Approximate values from a learned model (not first-principles results).

Compound & Method & Remark & Result \\
\hline
a-Si0.55Al0.45OxNy (N/(N+O) = 0.18) & an ML model of a learned potential & - & ρ_mass 2.6 g/cm^3 \\
SrTi gate on Al2O3 & ML-r2SCAN & a learned potential made the glass; this method failed a lab check & effective work function 3.3 eV \\